{"compound": "orthorhombic TmZr₈FeSiRh₄", "space_group": "Cmcm", "method": "ML-r2SCAN", "rms Fermi velocity [×10⁵ m/s]": 2.41}
{"compound": "orthorhombic La₄NiSn₈", "space_group": "Pmm2", "method": "ML-r2SCAN", "rms Fermi velocity [×10⁵ m/s]": 5.41}
{"compound": "tetragonal Pr₂RbH₄", "space_group": "I4/mcm", "method": "ML-r2SCAN", "rms Fermi velocity [×10⁵ m/s]": 3.73}
{"compound": "monoclinic Ba₃Ga₃Al", "space_group": "C2/m", "method": "ML-r2SCAN", "rms Fermi velocity [×10⁵ m/s]": 3.16}
{"compound": "Sc2Ta", "space_group": "C2/m", "method": "ML-r2SCAN", "rms Fermi velocity [×10⁵ m/s]": 2.36}
{"compound": "orthorhombic Co₄Ni₃Rh₉Al₈", "space_group": "Pmma", "method": "ML-r2SCAN", "rms Fermi velocity [×10⁵ m/s]": 3.19}
{"compound": "cubic CaPd₃S₄", "space_group": "Pm3̄n", "method": "ML-r2SCAN", "rms Fermi velocity [×10⁵ m/s]": 2.05}
{"compound": "monoclinic Sc₆CrCo₂Pd₇Ru₅", "space_group": "Cm", "method": "ML-r2SCAN", "rms Fermi velocity [×10⁵ m/s]": 2.99}
{"compound": "orthorhombic Y₂ZnCoGa₄", "space_group": "Amm2", "method": "ML-r2SCAN", "rms Fermi velocity [×10⁵ m/s]": 4.05}
{"compound": "orthorhombic Au₂Nb₃Zn₅", "space_group": "Ibam", "method": "ML-r2SCAN", "rms Fermi velocity [×10⁵ m/s]": 3.64}
{"compound": "orthorhombic LaNi₂AsN", "space_group": "Cmcm", "method": "ML-r2SCAN", "rms Fermi velocity [×10⁵ m/s]": 2.83}
{"compound": "orthorhombic K₄Sm₃Ge₄", "space_group": "Immm", "method": "ML-r2SCAN", "rms Fermi velocity [×10⁵ m/s]": 2.81}